* CdGe4S5 (Immm, no. 71): ML-r2SCAN+rVV10 bulk modulus 69 GPa
* Ag (P63/mmc), dilute Sn solute: ML-DFT-r2SCAN heat of solution from its element 0.04 eV
* AlBO3 (Pcca, no. 54), (010) slab: ML-r2SCAN+rVV10 surface energy 0.96 J/m²
* CuZn2SbTe4 (I-4, no. 82): ML-HSEsol estimated band gap 0.53 eV
* Cu(111)/SrMoO4(112): ML-r2SCAN+rVV10 (remark: this method failed a lab check) work of separation 0.70 J/m²
* Li13I17 (Fmm2): ML-DFT-r2SCAN estimated band gap 1.80 eV
* glassy Al0.9Si0.1O0.696N0.569: ML-r2SCAN+rVV10 (remark: a learned potential made the glass) density 3.09 g/cm³
* La2Co9Ni2Ag6As12O47 (R-3, no. 148): ML-r2SCAN+U electron effective mass 0.42 electron masses
* Bi4I3Cl (P-3, no. 147): ML-GW (G0W0@r2SCAN) estimated band gap 1.10 eV
* MnTiO3(01-12)/SrSiO3(10-1) stack: ML-r2SCAN+rVV10 with HSE06 band edges valence offset (film less substrate) 2.47 eV
* Lu2SiO5 (C2/c, no. 15), Mg_Lu defect: ML-r2SCAN with HSE06 band edges (remark: further charges may be stable) transition level above valence band (0/-1) 1.61 eV
* MnCu4In (P6_3mc, no. 186): ML-DFT-PBEsol phonon-limited resistivity at 300 K 16.9 μΩ cm
* Ca3Pu3AuIBr13 (P-1, no. 2): ML-DFT-r2SCAN bulk modulus 15.3 GPa
* SrZr3O7 (P2_1/m, no. 11), (10-1) slab: ML-DFT-r2SCAN ionization energy 5.84 eV
* Sb (R-3m, no. 166), dilute Ca solute: ML-r2SCAN+rVV10 heat of solution from its element -1.09 eV
* Li2Zr(PO4)2 (P-3, no. 147): ML-DFT-r2SCAN estimated band gap 5.00 eV
* Ti5Pd6Zn (Immm, no. 71), (123) slab: ML-DFT-r2SCAN work function 4.25 eV
* Ru (P6_3/mmc, no. 194), dilute Au solute: ML-DFT-r2SCAN heat of solution from its element 1.45 eV
* TlGdSe2 (Fd-3m, no. 227), (111) slab, from the bulk band edges: ML-DFT-HSE06 ionization energy 4.05 eV
* YCuMg2Hf4O16 (P2/c, no. 13): ML-DFT-HSE06 estimated band gap 2.16 eV
* W2RhN (P6_3/mmc, no. 194), (11-20) slab: ML-DFT-r2SCAN surface energy 2.86 J/m²
* Mg2Si2As3P (C2, no. 5), V_P defect: ML-r2SCAN with HSE06 band edges (remark: further charges may be stable) transition level above valence band (+1/0) 0.83 eV
* Ir(111)/BaO(001): ML-r2SCAN+rVV10 with HSE06 band edges electron barrier 2.08 eV
* MgCdSi2P4 (I-4, no. 82), Si_Mg defect, at the chemical potential limit most favorable to the defect: ML-r2SCAN with HSE06 band edges (remark: further charges may be stable) formation energy with Fermi level in mid gap 0.98 eV